Machine-learning estimates, not calculations

Q: What does surrogate r2SCAN+rVV10 give for a trigonal Ti3O(10-10)/orthorhombic Ti3B4(001) stack?
A: The interfacial work of separation is 3.06 J/m².

Task: estimate the surrogate r2SCAN+rVV10 result for P63/mmc NiSb(10-11) on Fm-3m NiSi2(111).
Answer: interfacial work of separation 2.34 J/m²

Q: What does surrogate r2SCAN+rVV10 give for Fm-3m NbC(100) on Pnma BaH2(001) (remark: this method failed a lab check: work of separation)?
A: The interfacial work of separation is 0.71 J/m².

Q: What does surrogate r2SCAN+rVV10 give for a rhombohedral Al2O3(01-12)/tetragonal ZrGeO4(001) stack?
A: The interfacial work of separation is 2.9 J/m².

Q: What does surrogate r2SCAN+rVV10 give for P4/mmm MnPt(110) on P4mm BaTiO3(210) (remark: this method failed a lab check: work of separation)?
A: The interfacial work of separation is 1.66 J/m².

Q: What does surrogate r2SCAN+rVV10 give for Y(0001) deposited on GeO2(0001) (quartz structure) (remark: this method failed a lab check: a work of adhesion's change between two substrates)?
A: The interfacial work of separation is 3.21 J/m².

Q: What does surrogate r2SCAN+rVV10 give for an orthorhombic SrHfO3(101)/orthorhombic SiS2(010) stack?
A: The interfacial work of separation is 0.42 J/m².

Q: What does surrogate r2SCAN+rVV10 give for P-421c Pd4S(100) on P63mc InN(10-10) (remark: this method failed a lab check: work of separation)?
A: The interfacial work of separation is 2.38 J/m².